| Compound | Theory | Unrelaxed work of separation W_sep [J/m^2] |
|---|---|---|
| monolayer TiS3 on Ir(111) | ML-r²SCAN+rVV10 | 2.11 |